Surrogate-model predictions

ML-predicted r²SCAN+rVV10 predicts that Y2Ti2O7 (100) on a ferroelectric orthorhombic ZrO2 (100) substrate has a work of separation of 2.16 J/m².
ML-predicted r²SCAN+rVV10 predicts that Pd4Se (110) on a Ru2Si (001) substrate has a work of separation of 3.77 J/m².
ML-predicted r²SCAN+rVV10 gives the Sr (001)/rutile-type RuO2 (100) interface (remark: this method has passed no lab check, and failed one on pairs that react) a work of separation of 3.85 J/m².
ML-predicted r²SCAN+rVV10 gives BP (110) on a KAs (001) substrate a work of separation of 0.5 J/m².
ML-predicted r²SCAN+rVV10 gives TiB (001) on a CaAg (001) substrate a work of separation of 2.32 J/m².
ML-predicted r²SCAN+rVV10 gives Fm-3m VN(100) on F-43m TiPtSn(100) (remark: this method failed a lab check: work of separation) a work of separation of 1.41 J/m².
ML-predicted r²SCAN+rVV10 gives Mo (111) on a LaCuO3 (01-12) substrate a work of separation of 5.88 J/m².
ML-predicted r²SCAN+rVV10 gives V3B2 (110) on a tetragonal ZrO2 (100) substrate (remark: this method failed a lab check: work of separation) a work of separation of 2.46 J/m².
ML-predicted r²SCAN+rVV10 predicts that P63/mmc BN(0001) on P4/nmm BaHCl(001) has a work of separation of 0.25 J/m².
ML-predicted r²SCAN+rVV10 gives the La (111)/wolframite-type ZnWO4 (010) interface (remark: this method failed a lab check: a work of adhesion's change between two substrates) a work of separation of 1.84 J/m².
ML-predicted r²SCAN+rVV10 gives Ba3V2O8 (0001) on a MgAl2O4 (111) substrate a work of separation of 2.3 J/m².
ML-predicted r²SCAN+rVV10 gives BaPd (010) on a TiCoSb (110) substrate (remark: this method failed a lab check: work of separation) a work of separation of 1.26 J/m².